These calculated values have been blurred a little, so none is exact

* 3C-SiC, H_i interstitial: approximate HSE06 transition level above valence band (+1/-1) 1.73 eV
* α-Al2O3, first-neighbour pair formed by Cl occupying one O site and the Cl_O substitutional defect: approximate HSE06 (remark: the host may rearrange around Cl_O(-1)) charge-conserving binding energy for Cl_O(-1) + Cl_O(+1) → Cl_O–Cl_O(0) 1.44 eV
* monoclinic HfO2 (P21/c), nearest-neighbour configuration of Ba occupying one Hf site and a single Mg atom replacing Hf: approximate HSE06 (remark: the host may rearrange around Ba_Hf–Mg_Hf(0); the host may rearrange around Ba_Hf(0)) neutral-state association energy 1.26 eV
* Si (Fd-3m), 0 state of the Ti interstitial, diamond-cubic, unpaired electrons: 2: approximate r2SCAN long-range migration barrier (in all three dimensions) 1.84 eV
* monoclinic ZrO2, Al on Zr's site next to Mg on Zr's site: approximate HSE06 (remark: the host may rearrange around Al_Zr–Mg_Zr(+2); the host may rearrange around Al_Zr(+1); the host may rearrange around Mg_Zr(+2)) equilibrium binding energy at the host's own trapped hole's level 0.71 eV